Rough figures, taken from calculations and perturbed at random

theta-Al2O3, vacant oxygen site beside an oxygen vacancy / approximate HSE06 (remark: v_O–v_O(+4) has rearranged away from the named sites; v_O–v_O(+4) may not be converged) / stabilization energy of the pair in v_O(+2) + v_O(+2) → v_O–v_O(+4) -0.9 eV
monoclinic HfO2, S_O-V_Hf pair / approximate HSE06 (remark: S_O–v_Hf can rearrange into a lower defect; the host may rearrange around v_Hf(-2)) / energy gain upon S_O(0) + v_Hf(-2) → S_O–v_Hf(-2) 4.81 eV
monoclinic ZrO2, one Ge atom in place of a host Zr atom adjacent to one N atom in place of a host O atom / approximate HSE06 (remark: the host may rearrange around N_O(+3)) / binding energy (positive if they attract) (Ge_Zr(0) + N_O(+3) → Ge_Zr–N_O(+3)) 2.14 eV
alpha-quartz SiO2 (P3221), nearest-neighbor pair of a Cu interstitial and C at a Si site / approximate HSE06 (remark: C_Si–Cu_i can rearrange into a lower defect) / location of ε(+1/0) above the valence band edge 5.12 eV
bixbyite In2O3, carbon in place of one oxygen atom paired with a vacancy on the oxygen site / approximate HSE06 (remark: C_O–v_O(+6) may not be converged; the host may rearrange around C_O(+4)) / energy lowering upon pairing, C_O(+4) + v_O(+2) → C_O–v_O(+6) -1.1 eV
beta-Ga2O3, Al on Ga's site next to interstitial Ga / approximate HSE06 / complex binding energy, Al_Ga(0) + Ga_i(+1) → Al_Ga–Ga_i(+1) -0.28 eV
zinc-blende GaAs, substitutional Sn on the Ga site directly beside a single As atom replacing Ga / approximate HSE06 / binding energy (positive if they attract) (between neutral defects) 0.16 eV
2H-WSe2, Cl on Se's site next to interstitial H / approximate HSE06 / transition level above valence band (+2/+1) 1.16 eV
4H-SiC, interstitial F atom directly beside one Ti atom in place of a host Si atom / approximate HSE06 / binding energy (positive if they attract) (Ti_Si(0) + F_i(-1) → Ti_Si–F_i(-1)) 0.68 eV
wurtzite AlN, V_N vacancy / approximate HSE06 (remark: at or just beyond a band edge in HSE06) / -2/-3 level, VBM-referenced 6.27 eV
zinc-blende BAs, Be on B's site next to Be on B's site / approximate HSE06 / binding energy of the neutral pair -0.14 eV
sinoite (Si2N2O), B_Si-V_N complex / approximate HSE06 (remark: B_Si–v_N(+2) can rearrange into a lower defect; B_Si–v_N can rearrange into a lower defect) / ε(+2/0) − E_V 0.75 eV